ML estimates (not simulated directly)

Crystal  Symmetry  Case  Method  E_f [eV]
La2PdBi  C2/m  neutral Pd vacancy, Pd-rich  ML-r²SCAN+rVV10  1.72
MgTaF6  C2/m  neutral F-site vacancy (VF), F-rich  ML-r²SCAN  6.10
MnCo4Ga5  P4/mmm  neutral Ga-site vacancy (VGa), Ga-rich  ML-r²SCAN  1.22
HgCdSnS4  R3c  neutral S-site vacancy (VS), S-rich  ML-r²SCAN  1.32
Co3Zn2Ga3  C2/m  neutral Ga-site vacancy (VGa), Ga-rich  ML-r²SCAN  1.40
La2NiGe2  C2/m  neutral Ge-site vacancy (VGe), Ge-rich  ML-r²SCAN  2.33
Ba2CrHgB4S10  I-42d  neutral S-site vacancy (VS), S-rich  ML-r²SCAN+rVV10  1.81
LaSrCuSi3  Fmmm  neutral Cu-site vacancy (VCu), Cu-rich  ML-r²SCAN  1.16
ordered Mg0.25Hg0.5Zn0.25Te  I-42m  neutral Te-site vacancy (VTe), Te-rich  ML-r²SCAN+rVV10  1.96
Co2BTe  P-1  neutral Te-site vacancy (VTe), Te-rich  ML-r²SCAN+rVV10  1.97
ordered Cd0.25Zn0.75S  R3m  neutral Zn-site vacancy (VZn), Zn-rich  ML-r²SCAN  4.18
NiGa4O7  C2/c  neutral Ni vacancy, Ni-rich  ML-r²SCAN  5.25
C8Sn12O4  P-1  neutral Sn-site vacancy (VSn), Sn-rich  ML-r²SCAN+rVV10  2.01
Fe3Zn13  R3c  neutral Fe-site vacancy (VFe), Fe-rich  ML-r²SCAN  0.39
C12H26Cl4N2O2Pt  P-1  neutral C vacancy, C-rich  ML-r²SCAN+rVV10  0.21
Nd3Ni6Sb2  Im-3m  neutral Ni-site vacancy (VNi), Ni-rich  ML-r²SCAN  0.55
Cr4O5  P42/nmc  neutral Cr-site vacancy (VCr), Cr-rich  ML-r²SCAN  1.19
CaPdPt2  R-3m  neutral Pd-site vacancy (VPd), Pd-rich  ML-r²SCAN  1.07
La4ZnIn3  P4/mmm  neutral In-site vacancy (VIn), In-rich  ML-GGA-PBEsol  1.62
SrSiP2  P-4  neutral P-site vacancy (VP), P-rich  ML-r²SCAN  2.34
NaCr2AgO4  R-3m  neutral O-site vacancy (VO), O-rich  ML-r²SCAN  4.84
FePt3Pd2  Pbcn  neutral Fe-site vacancy (VFe), Fe-rich  ML-r²SCAN  1.96
La7Ga6Ag2Ge4  P-1  neutral La vacancy, La-rich  ML-r²SCAN  3.38
GeTe2  I-42d  neutral Ge vacancy, Ge-rich  ML-r²SCAN  1.08
Mn6H8CdCl2N2  P21/m  neutral N vacancy, N-rich  ML-r²SCAN+rVV10  1.87
Cr3GeN  Cmcm  neutral N-site vacancy (VN), N-rich  ML-r²SCAN  2.31
CaCu2Sb2  I4/mmm  neutral Cu vacancy, Cu-rich  ML-r²SCAN  -0.28
TiW5Re2  R-3m  neutral Ti vacancy, Ti-rich  ML-r²SCAN  3.99
LiZnPaO4  Imma  neutral O-site vacancy (VO), O-rich  ML-r²SCAN  5.20
La4Bi2Sb5Te12  Cm  neutral Te-site vacancy (VTe), Te-rich  ML-r²SCAN+rVV10  1.40
lanthanum yttrium oxide (LaYO3)  Ibca  neutral O-site vacancy (VO), O-rich  ML-r²SCAN  6.78
CuNi14CoTh16N32  I4/m  neutral N-site vacancy (VN), N-rich  ML-r²SCAN  0.35